The (30-2) surface of C11H10Cu2I2N2S (P-1) was studied in ML-r2SCAN+rVV10, where its surface energy γ equals 0.13 J/m2.
Within ML-DFT-r2SCAN, the (20-1) surface of Mn4Ge (C2/m) is found to have a surface energy γ of 1.36 J/m2.
Within ML-DFT-r2SCAN, the (001) surface of MgPd2As (Pnma) is found to have a surface energy γ of 0.98 J/m2.
Within ML-DFT-PBEsol, the (10-3) surface of Co3Pd2C3 (P2/m) is found to have a surface energy γ of 1.62 J/m2.
The (01-1) surface of Ta4Nb2W5 (P-1) was studied in ML-DFT-r2SCAN, where its surface energy γ equals 2.99 J/m2.
Within ML-DFT-r2SCAN, the (01-11) surface of CsSc2CeTe2 (P-3m1) is found to have a surface energy γ of 0.40 J/m2.
The (211) surface of LuYMn4 (I-4m2) was studied in ML-DFT-r2SCAN, where its surface energy γ equals 1.47 J/m2.
Within ML-r2SCAN+rVV10, the (1-12) surface of C10H10Cl2N6O (P-1) is found to have a surface energy γ of 0.15 J/m2.
Within ML-DFT-r2SCAN, the (001) surface of BaCaMgTeO6 (Pc) is found to have a surface energy γ of 1.25 J/m2.
The (102) surface of MnSb2Se4 (Pnma) was studied in ML-DFT-r2SCAN, where its surface energy γ equals 0.25 J/m2.
The (100) surface of La10Sc3Fe3Ni10B3 (C2) was studied in ML-DFT-r2SCAN, where its surface energy γ equals 0.96 J/m2.
Within ML-DFT-r2SCAN, the (001) surface of Sr4CeN4 (C2/m) is found to have a surface energy γ of 0.50 J/m2.